AlRhO<sub>3</sub> [P6<sub>3</sub>/mmc, no. 194] was studied in ML-DD-RSH-CAM with spin-orbit coupling, where its estimated bandgap equals 4.82 eV. Ba3MgO4 [Amm2] was studied in ML-DFT-r2SCAN, where its electron effective mass equals 0.70 mₑ. Within ML-DFT-r2SCAN, CaRuF<sub>6</sub> [P-1, no. 2] is found to have an electron effective mass of 20.9 mₑ. the largely disordered Tl<sub>3</sub>Ru/a-ZrO<sub>2</sub> interface, interfacial oxygen 4.5 nm⁻² was studied in ML-DFT-r2SCAN (remark: a learned potential made the glass; this method failed a lab check), where its Φ<sub>m</sub>,eff equals 4.75 eV. Pt<sub>4</sub>Sb<sub>3</sub> [P2<sub>1</sub>2<sub>1</sub>2<sub>1</sub>, no. 19] was studied in ML-r²SCAN+rVV10, where its K<sub>0</sub> equals 145 GPa. The (210) surface of Mn3FeS4 [P-43m] was studied in ML-r²SCAN+rVV10, where its ionization energy equals 5.03 eV. The (11-2) surface of HfPd5 [C2/m] was studied in ML-DFT-r2SCAN, where its workfunction equals 4.70 eV. Within ML-DFT-r2SCAN, InSbO<sub>4</sub> [Pbcn, no. 60] is found to have a formation energy per atom of -1.71 eV per atom. Cr on the Mg site in MgCdO<sub>2</sub> [Cm, no. 8] was studied in ML-DFT-HSE06 (remark: further charges may be stable), where its (+1/0) defect level above the top of the valence band equals 2.38 eV. Within ML-r²SCAN+rVV10, the (11-26) surface of LaAg<sub>3</sub> [R-3m, no. 166] is found to have a workfunction of 3.41 eV. SrTe<sub>3</sub>O<sub>8</sub> [C2/c, no. 15] was studied in ML-DFT-r2SCAN, where its static dielectric constant κ equals 16.4. The (010) surface of Sc<sub>3</sub>Pd [Pnma, no. 62] was studied in ML-DFT-r2SCAN, where its workfunction equals 3.13 eV.